V4Fe3Ir (Pmmm, No. 47) by ML-DFT-r2SCAN => reflectance dip wavelength 518 nm
Sr13Sn4Ge5N8 (R-3m, No. 166) by ML-r2SCAN+rVV10 => reflectance dip wavelength 536 nm
La8MgSn3Bi6 (P4/mnc, No. 128) by ML-r2SCAN+rVV10 => reflectance dip wavelength 577 nm
Y3RhPt2Zn2In (Amm2, No. 38) by ML-DFT-r2SCAN => reflectance dip wavelength 498 nm
HfTi4In5 (P4/mmm) by ML-DFT-r2SCAN => reflectance dip wavelength 478 nm
Mg2PtGa3 (P63/mmc) by ML-DFT-r2SCAN => reflectance dip wavelength 564 nm
BaY5Te4 (Immm, No. 71) by ML-r2SCAN+rVV10 => reflectance dip wavelength 449 nm
TiMoNi2 (P4/mmm, No. 123) by ML-DFT-r2SCAN => reflectance dip wavelength 482 nm